- Na12Li12Y9Sc3Mn2Te32 [P-1, #2]: ML-HSE06 high-frequency dielectric constant 6.32
- Cs2Ba4RuCl12F26 [P21]: ML-HSE06 high-frequency dielectric constant 2.54